Machine-learning estimates, not calculations

Formula & Method & Remark & Result \\
\hline
Pnma CoB(110) on Pnma SrCO3(001) & ML-r2SCAN+rVV10 & this method failed a lab check: work of separation & separation work 1.15 J/m² \\
ZrRu (110)/fcc Co (100) stack & ML-r2SCAN+rVV10 & - & separation work 4.16 J/m² \\
Li (100)/HfGe$_{2}$ (010) stack & ML-r2SCAN+rVV10 & - & separation work 2.25 J/m² \\
Pb (111)/Li$_{2}$CO$_{3}$ (001) interface & ML-r2SCAN+rVV10 & this method failed a lab check: a work of adhesion's change between two substrates & ideal work of separation (W$_{sep}$) 0.31 J/m² \\
ScSb (100)/NiSi$_{2}$ (110) stack & ML-r2SCAN+rVV10 & - & separation work 1.17 J/m² \\
Ag (110)/TmIn$_{3}$ (100) stack & ML-r2SCAN+rVV10 & - & separation work 1.88 J/m² \\
Au (111)/AlN (11$\bar{2}$0) interface & ML-r2SCAN+rVV10 & this method failed its lab check & ideal work of separation (W$_{sep}$) 1.34 J/m² \\
hexagonal ZnS (10$\bar{1}$0) [4H polytype]/Ag$_{2}$ZnSiS$_{4}$ (010) stack & ML-r2SCAN+rVV10 & - & separation work 0.58 J/m² \\
PdCu$_{3}$ (100)/Si (100) stack & ML-r2SCAN+rVV10 & this method failed a lab check: work of separation & separation work 4.13 J/m² \\
Fddd TiSi2(111) on R-3m PdCoO2(0001) & ML-r2SCAN+rVV10 & - & separation work 4.78 J/m² \\
CrB$_{4}$ (101)/ScPt$_{3}$ (100) stack & ML-r2SCAN+rVV10 & - & separation work 4.37 J/m² \\
Rh (100)/FeAs$_{2}$ (101) stack & ML-r2SCAN+rVV10 & this method failed a lab check: work of separation & separation work 3.72 J/m² \\